Surrogate-model predictions

| Compound | Space group | Case | Theory | Remark | Result |
|---|---|---|---|---|---|
| monoclinic HfO2 | - | N_i interstitial beside Al replacing a Hf atom | ML-HSE06 | - | defect-pair binding energy for Al_Hf(-1) + N_i(-1) → Al_Hf–N_i(-2) 0.33 eV |
| 4H-SiC | - | carbon replacing a silicon atom next to an indium atom occupying a silicon site | ML-estimated HSE06 | - | binding energy (positive if they attract) (between neutral defects) 0.52 eV |
| 2H-MoS2 | - | complex of a single Se atom replacing S and the Ni interstitial at nearest-neighbour separation | ML-HSE06 | - | binding energy of the neutral pair -0.04 eV |
| cubic BN | - | Ta on the B site paired with an extra, interstitial F atom | estimated HSE06 | shallow levels aren't counted | transition level for 0/-1 relative to the VBM 4.8 eV |
| wurtzite ZnO | P63mc | Ni_i interstitial beside C in place of one O atom | surrogate HSE06 | - | energy released by the reaction C_O(0) + Ni_i(+1) → C_O–Ni_i(+1) 1.07 eV |
| beta-Si3N4 | P63/m | one Sr atom in place of a host Si atom immediately neighbouring Ge substituting for Si | surrogate HSE06 | - | energy released by the reaction Ge_Si(0) + Sr_Si(-2) → Ge_Si–Sr_Si(-2) -0.02 eV |
| rutile SnO2 | - | 1NN complex of S at a site normally held by O with C at a site normally held by O | ML-estimated HSE06 | shallow levels aren't counted | transition level above valence band (+2/0) 2.56 eV |
| CaF2 | Fm-3m | W_Ca substitution next to a H atom at an interstitial site | ML-estimated HSE06 | shallow levels aren't counted | -2/-3 level relative to the VBM 9.38 eV |
| rock-salt MgO | - | Sc(i)(+1) | estimated r2SCAN | - | activation energy for migration 1.28 eV |
| cubic In2O3 | - | Be_In-Mo_In pair | surrogate HSE06 | - | binding energy (positive if they attract) (between neutral defects) 2.21 eV |
| ZB GaAs | - | complex of W at a site normally held by Ga and In substituting for Ga at nearest-neighbour separation | surrogate HSE06 | shallow levels aren't counted | ε(+3/+2) − E_V 0.16 eV |
| wurtzite GaN | - | Sc substituting for Ga next to Cr at an interstitial site | ML-predicted HSE06 | shallow levels aren't counted | ε(+2/+1) referenced to the valence band edge 1.65 eV |
| Hf0.5Zr0.5O2 in hafnia's polar orthorhombic form, with Hf and Zr in alternate (001) planes | - | F on O's site next to Ta on Zr's site | surrogate HSE06 | shallow levels aren't counted | ε(+2/+1) referenced to the valence band edge 4.49 eV |
| diamond (C) | - | Al on the C site paired with an extra, interstitial N atom | estimated HSE06 | shallow levels aren't counted | +1/0 level, VBM-referenced 0.76 eV |
| monoclinic ZrO2 | P21/c | single Ge atom replacing Zr as a nearest neighbour of Sb substituting for Zr | estimated HSE06 | - | charge-conserving binding energy for Ge_Zr(0) + Sb_Zr(-1) → Ge_Zr–Sb_Zr(-1) 0.35 eV |
| orthorhombic Si2N2O | - | nearest-neighbour configuration of one F atom in place of a host N atom and Ca substituting for Si | ML-predicted HSE06 | shallow levels aren't counted | location of ε(+1/0) above the valence band edge 1.27 eV |
| silicon | - | Mg_Si-Li_i pair | ML-predicted HSE06 | - | binding energy (positive if they attract) (between neutral defects) 1.55 eV |
| β-Ga2O3 | - | nearest-neighbour configuration of Si on the Ga sublattice and the P-on-O substitution | ML-estimated HSE06 | - | binding energy for P_O(+5) + Si_Ga(+1) → P_O–Si_Ga(+6) -1.34 eV |
| θ-Al2O3 | - | In on the Al site beside a Be atom occupying an Al site | ML-predicted HSE06 | shallow levels aren't counted | energy of the +1/0 transition below the conduction band bottom 6.1 eV |
| zinc-blende SiGe | F-43m | nearest-neighbor pair of a Na_i interstitial and an extra, interstitial hydrogen atom, an ordered alloy | ML-HSE06 | - | binding energy in the neutral charge state 1.63 eV |
| crystalline InGaZnO4, with Ga and Zn ordered in rows | - | Li_Zn substitutional defect as a nearest neighbour of one Ge atom in place of a host In atom | ML-HSE06 | - | binding energy with pair and constituents neutral 2.78 eV |
| α-quartz SiO2 | - | nearest-neighbour pair of Na at a site normally held by Si and Sn occupying one Si site | ML-predicted HSE06 | - | binding energy with the Fermi level at mid-gap 0.45 eV |
| ZnSe | F-43m | As atom at an interstitial site with charge +3, zinc-blende | surrogate r2SCAN | - | rate-limiting migration barrier 0.96 eV |
| quartz-type GeO2 | - | substitutional F on the O site with Na on the Ge sublattice as its nearest neighbour | surrogate HSE06 | shallow levels aren't counted | location of ε(0/-1) above the valence band edge 2.28 eV |